- a-Ga₁₄.₂Al₁₀.₂Ti₉.₁Zn₅.₉O₆₀.₆: ML-r²SCAN+rVV10 (remark: a learned potential made the glass) energy of formation -2.6 eV per atom
- MnZn₃S₄ (Pmn2₁), neutral sulfur vacancy, at the S-rich extreme: ML-HSE06+D3 defect formation energy 4.0 eV